These calculated values have been blurred a little, so none is exact.

Modelling Cmcm TiSi2(021) on Ia-3 Gd2O3(110) (remark: this method failed a lab check: a barrier's change between two metals on one substrate; 4f levels left out) with approximate r2SCAN+rVV10 with HSE06 band edges, one finds that the Schottky barrier to the valence band is 3.6 eV.
For YMg(100) on top of manganese sulfide (100) (remark: this method failed a lab check: a barrier's change between two metals on one substrate), the Schottky barrier to the valence band expected from approximate r2SCAN+rVV10 with HSE06 band edges is 1.92 eV.
Entry for AuSn4(001) on top of trigonal lanthanum oxide (0001) (remark: this method failed a lab check: a barrier's change between two metals on one substrate): approximate r2SCAN+rVV10 with HSE06 band edges Schottky barrier to the valence band = about 3.3 eV.
The Schottky barrier to the valence band obtained with approximate r2SCAN with HSE06 band edges for largely disordered IrTi on amorphous HfO2 (remark: a learned potential made the glass; doubtful) is 3.79 eV.
Note on a gallium nitride channel with an a-Nb0.7Pr0.3O1.6N0.4 dielectric (remark: a learned potential made the glass; 4f levels left out): valence-band offset ΔEv (hole barrier) with approximate r2SCAN with hybrid band edges is -0.1 eV.
With approximate r2SCAN with HSE06 band edges, the Schottky barrier to the valence band for the trinickel aluminide/a-Al2O3 interface (remark: a learned potential made the glass; doubtful) is 4.17 eV.
We consider Pd2Si on ZnO(000-1) (remark: this method failed its lab check), for which the approximate r2SCAN with HSE06 band edges Schottky barrier to the valence band is 1.51 eV.
If you need the Schottky barrier to the valence band for P4/mmm FePd(101) on C2/c Ta2O5(100) (remark: this method failed a lab check: a barrier's change between two metals on one substrate), approximate r2SCAN+rVV10 with HSE06 band edges gives 3.40 eV.
If you need the Schottky barrier to the valence band for MgCu2(110) on top of sodium bifluoride (01-12) (remark: this method failed a lab check: a barrier's change between two metals on one substrate), approximate r2SCAN+rVV10 with HSE06 band edges gives about 7.67 eV.
In this work, the Schottky barrier to the valence band for Ti2AlC on InP(001) (remark: this method failed a lab check: a barrier's change between two contacts on one III–V crystal; this method failed a lab check: a barrier's change between two nitrides or other such compounds on Si or Ge) at the approximate r2SCAN with HSE06 band edges level is about 1.10 eV.
For ZrMo2(110) on top of monoclinic alumina(100) (remark: this method failed a lab check: a barrier's change between two metals on one substrate), the Schottky barrier to the valence band expected from approximate r2SCAN+rVV10 with HSE06 band edges is about 5.1 eV.
Entry for a dinickel germanide contact to cadmium selenide (000-1) (remark: this method failed a lab check: a barrier's change between two contacts on one III–V crystal; this method failed a lab check: a barrier's change between two nitrides or other such compounds on Si or Ge): approximate r2SCAN with HSE06 band edges Schottky barrier to the valence band = 0.91 eV.
Approximate r2SCAN+rVV10 with HSE06 band edges predicts the Schottky barrier to the valence band for protactinium(110) on top of magnesium fluoride (101) (remark: this method failed a lab check: a barrier's change between two metals on one substrate) to be 7.45 eV.
The value we adopt for the approximate r2SCAN with hybrid band edges valence-band offset ΔEv (hole barrier) of amorphous Ga0.9Y0.1O1.5 on 4H-SiC (remark: a learned potential made the glass) is 2.73 eV.
According to approximate r2SCAN with HSE06 band edges, the Schottky barrier to the valence band for a Cu2As contact to gallium nitride (10-10) (remark: this method failed its lab check) equals 2.0 eV.
